Formula  Theory  Electron barrier [eV]
silver(111) on top of β-gallia-structured gallium oxide (010)  ML-r2SCAN+rVV10 with HSE06 band edges  1.49
AgMg(110) on top of beryllium aluminate (100)  ML-r2SCAN+rVV10 with HSE06 band edges  4.19
chromium(110) on top of beryllium oxide (10−10)  ML-r2SCAN+rVV10 with HSE06 band edges  4.99
chromium(110) on top of lithium fluoride (110)  ML-r2SCAN+rVV10 with HSE06 band edges  5.23